Surrogate-model predictions

1. monoclinic hafnium oxide, complex formed by a substitutional Sc impurity at the Hf site and vanadium at an interstitial site: ML-predicted DFT-HSE06 (remark: shallow levels aren't counted) (-/2-) level relative to the valence band maximum 5.16 eV